Approximate values from a learned model for real and hypothetical materials (not first-principles results).

ML-r²SCAN+rVV10 with HSE06 band edges gives the KBr(100) [Fm3̄m]/Xe(100) [Fm3̄m] heterojunction a valence band offset ΔEv (positive if lower in the substrate) of 1.50 eV.